Learned estimates of DFT results for materials that may not exist (not first-principles results):

Pr₃MgAlN₄O₁₃ (Pmn2₁, #31) by ML-r²SCAN → bulk modulus 84 GPa
Zn(BH₄)₂ (I4₁22, #98) by ML-r²SCAN → bulk modulus 15.8 GPa
Ni₃PtAu₄ (I4/mmm, #139) by ML-r²SCAN → bulk modulus 178 GPa
FrMn₄O₉ (Pc, #7) by ML-r²SCAN+U → bulk modulus 74 GPa
Ta2Mo2O11 (C2/c) by ML-r²SCAN+U → bulk modulus 74 GPa
Sc₂Mn₃Ir (P6₃/mmc, #194) by ML-r²SCAN → bulk modulus 98 GPa
lutetium borate (P3₁, #144) by ML-r²SCAN+rVV10 → bulk modulus 179 GPa
LaYGa₂O₆ (I-4, #82) by ML-r²SCAN → bulk modulus 170 GPa
MoMgPt6 (P4/mmm) by ML-r²SCAN → bulk modulus 241 GPa
Ca₂HfZr₂C₄ (I4/mmm, #139) by ML-r²SCAN → bulk modulus 115 GPa
Rb6Hg3Ge7Te6S10 (P1) by ML-r²SCAN+rVV10 → bulk modulus 16.7 GPa
TbFe₂SiSn₅C₂ (C2/c, #15) by ML-r²SCAN → bulk modulus 80 GPa